Y2Pt2Sn (space group No. 55) | ML-r2SCAN meta-GGA | bare plasma frequency ω_pl: 3.59 eV
Zr5RhPd4 (space group No. 123) | ML-r2SCAN meta-GGA | bare plasma frequency ω_pl: 5.23 eV
ScWReO8 (space group No. 84) | ML-r2SCAN+rVV10 | shear elastic modulus: 24.4 GPa
Ag3NbSe2Te2 (space group No. 35), (010) surface plane, from the bulk band edges | ML-r2SCAN+rVV10 | IP: 4.62 eV
HfPt9Ga2 (space group No. 123), (110) surface plane | ML-RPBE | RPBE ΔE_ads(*C): 2.23 eV
Ra10GdScO12 (space group No. 216), (110) surface plane | ML-r2SCAN meta-GGA | surface energy σ: 0.37 J m⁻²
K2S (potassium sulfide) (space group No. 225), P interstitial defect, at the allowed chemical potentials that minimize its formation energy | ML-r2SCAN+rVV10 with HSE06 band edges (remark: further charges may be stable) | formation energy for E_F in the middle of the band gap: 2.09 eV
C5H5CuN3O5 (space group No. 62), (210) surface plane, from the bulk band edges | ML-HSE06 hybrid DFT | IP: 7.56 eV